Surrogate-model predictions

Within ML-r2SCAN+rVV10, iridium(100) [Fm-3m] deposited on zinc chromite (100) [Fd-3m] (remark: this method failed a lab check: work of separation) is found to have a work of separation of 2.5 J/m². Within ML-r2SCAN+rVV10, Ti3InN(110) [Pm-3m] deposited on lead selenide (100) [Fm-3m] (remark: this method failed a lab check: work of separation) is found to have a work of separation of 2.6 J/m². gadolinium tantalate (001) [P2/c] deposited on copper tantalum sulfide (110) [P-43m] was studied in ML-r2SCAN+rVV10, where its work of separation equals 0.7 J/m². Within ML-r2SCAN+rVV10, vanadium(100) [Im-3m] deposited on SrMg2As2(0001) [P-3m1] (remark: this method failed a lab check: work of separation) is found to have a work of separation of 1.9 J/m². Within ML-r2SCAN+rVV10, cadmium(0001) [P63/mmc] deposited on tungsten(111) [Pm-3n] is found to have a work of separation of 2.9 J/m². Pm-3m FeNi3(100) on C2/m MgMoO4(110) was studied in ML-r2SCAN+rVV10 (remark: this method failed a lab check: work of separation), where its work of separation equals 1.1 J/m². Fm-3m TaC(100) on I41/amd WB(001) was studied in ML-r2SCAN+rVV10, where its work of separation equals 3.8 J/m². Within ML-r2SCAN+rVV10, molybdenum monoboride (001) [I41/amd] deposited on lead selenide (100) [Fm-3m] (remark: this method failed a lab check: work of separation) is found to have a work of separation of 1.6 J/m². Within ML-r2SCAN+rVV10, P63/mmc WB2(0001) on F-43m GaP(110) (remark: this method failed a lab check: work of separation) is found to have a work of separation of 3.4 J/m². Im-3m Ta(110) on P63mc CdSe(10-10) was studied in ML-r2SCAN+rVV10 (remark: this method failed a lab check: work of separation), where its work of separation equals 1.9 J/m². Within ML-r2SCAN+rVV10, BaCu2Se2(101) [Pnma] deposited on GST(0001) [P-3m1] is found to have a work of separation of 0.4 J/m². PdCu3(100) [Pm-3m] deposited on tin monoxide (001) [P4/nmm] was studied in ML-r2SCAN+rVV10 (remark: this method failed a lab check: work of separation), where its work of separation equals 1.9 J/m². Within ML-r2SCAN+rVV10, Ru4Si3(001) [Pnma] deposited on Pt2B(0001) [P63/mmc] is found to have a work of separation of 3.7 J/m². Pt2Te3(0001) [R-3m] deposited on calcium stannate (0001) [R-3] was studied in ML-r2SCAN+rVV10 (remark: this method failed a lab check: work of separation), where its work of separation equals 0.4 J/m². Fe3Al2Si4(001) [Cmcm] deposited on tantalum diboride (0001) [P6/mmm] was studied in ML-r2SCAN+rVV10, where its work of separation equals 4.5 J/m². P6/mmm VB2(10-11) on R-3 Zn2SiO4(11-20) was studied in ML-r2SCAN+rVV10 (remark: this method failed a lab check: work of separation), where its work of separation equals 1.6 J/m².